Values estimated by a neural network for known or invented materials

[ML-r2SCAN+rVV10 and r2SCAN] HgPSbSn in Cc: largest shear d = 7.2 pC/N
[ML-r2SCAN meta-GGA] Ca3Al2TiO8 in P21: largest shear d = 9.6 pC/N
[ML-r2SCAN and PBEsol+U] Ag2MnGeS4 in Pmn21: largest shear d = 14.0 pC/N
[ML-r2SCAN+rVV10 and r2SCAN] CaSrZnP2 in Cmc21: largest shear d = 46 pC/N
[ML-r2SCAN+rVV10 and r2SCAN] AgGePTe in Cc: largest shear d = 7.1 pC/N
[ML-r2SCAN+U and HSE06] strontium scandium iron oxide (SrSc2Fe2O7) in I4mm: largest shear d = 12.0 pC/N
[ML-r2SCAN+U and HSE06] cesium cobalt nickel oxide (CsCoNi2O6) in P2_1: largest shear d = 3.14 pC/N
[ML-r2SCAN meta-GGA] BeZnCd6Te8 in I-42m: largest shear d = 2.75 pC/N